## RaCa₂MgSi₂O₈ in P3̄, trigonal, interstitial Si (Siᵢ), under the most favorable growth conditions for the defect
ML-r2SCAN with HSE06 band edges results
remark: further charges may be stable
defect formation energy E^f for a mid-gap Fermi level: 4.8 eV

## Ca₂MgP₂ in Cmc2₁, orthorhombic, vacant P site (Va_P), under the most favorable growth conditions for the defect
ML-r2SCAN+rVV10 with HSE06 band edges results
remark: further charges may be stable
defect formation energy E^f for a mid-gap Fermi level: 0.7 eV

## vanadium pentoxide in P2₁/m, monoclinic, Mo incorporated on the vanadium sublattice (Mo_V)
an ML model of the study of a defect (r2SCAN+rVV10, against HSE06's band edges) results
remark: further charges may be stable
defect formation energy (DFE) with EF at the center of the band gap, under defect-favoring growth conditions: -1.1 eV

## La₂Cu₂O₂TeS in P4mm, tetragonal, Mg incorporated on the La sublattice (Mg_La), under the most favorable growth conditions for the defect
ML-r2SCAN with HSE06 band edges results
remark: further charges may be stable
defect formation energy E^f for a mid-gap Fermi level: 0.3 eV

## SnNbO₄ in Cm, monoclinic, H interstitial (Hᵢ)
an ML model of the study of a defect (r2SCAN, against HSE06's band edges) results
remark: further charges may be stable
defect formation energy (DFE) with EF at the center of the band gap, under defect-favoring growth conditions: 0.5 eV

## Bi₂(SeO₃)₂(SeO₄) in C2/c, monoclinic, Ge incorporated on the Bi sublattice (Ge_Bi)
an ML model of the study of a defect (r2SCAN, against HSE06's band edges) results
remark: further charges may be stable
defect formation energy (DFE) with EF at the center of the band gap, under defect-favoring growth conditions: 2.3 eV

## BaCu2P2S6 in P-1, interstitial S, in the growth that favours it most
ML-r2SCAN+rVV10 with HSE06 band edges results
remark: further charges may be stable
defect formation energy E^f for a mid-gap Fermi level: 0.9 eV

## LiNbO3 in R3c, interstitial O, in the growth that favours it most
ML-r2SCAN with HSE06 band edges results
remark: further charges may be stable
defect formation energy E^f for a mid-gap Fermi level: 2.8 eV

## yttrium fluoride in Pnma, orthorhombic, Zr incorporated on the Y sublattice (Zr_Y), under the most favorable growth conditions for the defect
ML-r2SCAN with HSE06 band edges results
remark: further charges may be stable
defect formation energy E^f for a mid-gap Fermi level: -1.3 eV

## CdZnAs4 in Pc, interstitial Cd, in the growth that favours it most
ML-r2SCAN with HSE06 band edges results
remark: further charges may be stable
defect formation energy E^f for a mid-gap Fermi level: 2.0 eV

## C₃H₅N₇O₅ in P2₁, monoclinic, vacant O site (Va_O), under the most favorable growth conditions for the defect
ML-r2SCAN with HSE06 band edges results
remark: further charges may be stable
defect formation energy E^f for a mid-gap Fermi level: 0.7 eV

## Ag₂Ga₂SeTe₃ in C2, monoclinic, Pm incorporated on the Ga sublattice (Pm_Ga)
an ML model of the study of a defect (r2SCAN, against HSE06's band edges) results
remark: further charges may be stable
defect formation energy (DFE) with EF at the center of the band gap, under defect-favoring growth conditions: 1.7 eV